Read every value below as a machine-learned estimate of what the stated method would give, not as a calculation or measurement. Some random noise has been added.

In estimated r2SCAN+rVV10, the work of adhesion (energy per area to part the interface into relaxed surfaces, leaving the impurity where the energy is lower) associated with an interface holding a sheet density of 7.2e14 C atoms per cm² between Pb(001) and Ti-ended 211 MAX-type Ti2AlC(0001) (remark: this method has passed no lab check, and failed one on pairs that react) is 1.6 J/m2.
As for the Al_Si substitutional defect at the buried interface of Lu-covered Si(110) (remark: an idealized interface), the segregation energy with estimated r2SCAN comes out at -0.7 eV.
For the defect-pair binding energy (all species neutral, positive for attraction) for the Mn_i defect and a substitutional vanadium atom side by side in Ge (Fd-3m), the estimated HSE06 value is 1.9 eV.
In the estimated r2SCAN description of Sc(0001) on W2C(111) (ζ-Fe2N structure) with Al impurities at 8.8e14 cm⁻² where the two meet (remark: not checked against measurements), the separation energy per unit area (after relaxation, impurity kept on the side that minimizes the energy) is 3.41 J/m2.
Estimated segregation energy (best interface site versus semiconductor bulk, negative values favour pile-up) for an interstitial Cr atom at the interface that Si(001) forms with CaBi2 (relaxed from COD 7226121) (remark: an idealized interface) (estimated r2SCAN): -1.1 eV.
Applied to P on the Si sublattice at the Hf5Ge3 (Mn5Si3 type)/Si(110) interface (remark: an idealized interface), estimated r2SCAN gives the segregation energy per dopant atom as -1.3 eV.
Estimated r2SCAN+rVV10 predicts the relaxed separation energy per unit area for Be(0001) on aluminium diboride-type YB2(10-11) with a sheet density of 3.8e14 S atoms per cm² trapped beneath the film (remark: this method has passed no lab check, and failed one on pairs that react) to be about 0.74 J/m².
The estimated HSE06 data give the neutral binding energy (referenced to the two isolated neutral defects, positive if pairing is favoured) for the nearest-neighbour configuration of Pt on the Be sublattice and the Nb_Be substitutional defect in BeO as 2.98 eV.
With the estimated HSE06 functional, the defect-pair binding energy (all species neutral, positive for attraction) for a complex of the Ag_Zr substitutional defect and one Sc atom in place of a host Zr atom at nearest-neighbour separation in HfZrO4 (Pc) works out to 0.3 eV.
If estimated HSE06 is used for an interstitial Cl atom and substitutional As on the O site side by side in rutile GeO2, the resulting neutral binding energy (referenced to the two isolated neutral defects, positive if pairing is favoured) is about 1.46 eV.
With exchange and correlation described by estimated r2SCAN, the relaxed work of adhesion for Bi(0001) deposited over C at a coverage of 2.57 ML on tetragonal zirconia-type ZrO2(101) (remark: not checked against measurements) is 0.7 J/m2.
